# Properties predicted by machine learning for real and hypothetical materials (not calculations)

cubic double perovskite strontium nickel molybdate, Mo–Ni antisite pair, charge: 0 by ML-r2SCAN+U => energy to exchange two nearby atoms 3.0 eV
amorphous W59C34Ca7 oxynitride with 23% N by ML-r2SCAN+rVV10 (remark: a learned potential made the glass) => formation energy -1.9 eV/atom
SrMnAsF (P4/nmm) by ML-r2SCAN and HSE06 => electronic permittivity 6.2
Zn3SnTe5 (P31m), (0001) surface by ML-RPBE => adsorption energy of CO by RPBE -0.1 eV
Re(0001) on TiO2-ended SrTiO3(001) (cubic perovskite structure) by ML-r2SCAN+rVV10 with HSE06 band edges => electron barrier 0.3 eV
amorphous As7Si7Se74Te12 by ML-r2SCAN+D3 (remark: a learned potential made the glass) => formation energy 0.0 eV/atom
BeSb2Se4 (C2/m) by ML-HSE06 => electronic permittivity 10
CuInGe2P4 (I-42m), (211) surface by ML-r²SCAN => surface energy 0.8 J/m2
orthorhombic LaCoAl (Pnma) by ML-r²SCAN => bulk modulus 65 GPa
(100) tetragonal Ba<sub>2</sub>AlTe<sub>3</sub>Mo<sub>3</sub>Pt surface (P4/mmm) by ML-r²SCAN => work function 3.7 eV
Ba6Mg2NS (P21/c) by ML-HSE06 => predicted band gap 0.0 eV
ZnO(0001) contacted by Ti<sub>5</sub>Si<sub>3</sub> by ML-r2SCAN with HSE06 band edges (remark: this method failed a lab check) => electron barrier -0.8 eV